At the ML-r2SCAN+rVV10 level, Sr₃GdZn₂InS₈ (Amm2) shows a longitudinal sound speed of 4.57 km/s. At the ML-r2SCAN level, Mg4MnAlSi8 (P6/mmm) shows an interband ε2 (1.25 eV) of 27.8. At the ML-r2SCAN level, the (010) facet of lithium phosphate (Li₃PO₄) (Pmn2₁) (from the bulk band edges) shows an electron affinity of -0.31 eV. At the ML-r2SCAN level, Ta6Cr7 (R-3m) shows an elastic constant (C12) of 194 GPa.